None of the values below was calculated or measured; each is a machine-learned estimate of what the named method would yield. Some random noise has been added.

Note on a pair of adjacent defects in In2O3 (Ia-3) comprising Ni substituting for In and the P-on-O substitution: pair binding strength (energy by which the neutral pair lies below its separate neutral constituents) with ML-HSE06 is about 1.4 eV.
The ML-HSE06 data give the defect-pair binding energy for an extra Mn atom between lattice sites next to one Co atom in an interstitial position in zinc-blende GaP (remark: all defects neutral) as 1.55 eV.
If you need the pair stabilization energy (energy saved by combining two neutral defects into a neutral complex) for the first-neighbour pair formed by the B_i defect and Y at a site normally held by B in cubic BN, ML-HSE06 gives about 1.1 eV.
The ML-HSE06 functional places the neutral-state binding energy for a complex of a single C atom replacing As and a single S interstitial at nearest-neighbour separation in BAs at about 3.3 eV.
If you need the pairing energy (isolated neutral defects minus neutral pair, positive if bound) for one Ga atom in place of a host Ce atom directly beside a single Li interstitial in fluorite CeO2, ML-HSE06 gives 1.84 eV.
If ML-HSE06 is used for the P-on-Zn substitution and a single Sr atom replacing Zn side by side in wurtzite ZnO, the resulting pair binding energy (energy of the isolated neutral defects minus that of the neutral pair) is 1.4 eV.
Applied to the N_S substitutional defect paired with the B_i defect at nearest-neighbour distance in MoS2 (P63/mmc), ML-HSE06 gives the binding energy (cost of moving the two defects far apart, all species neutral) as 2.1 eV.
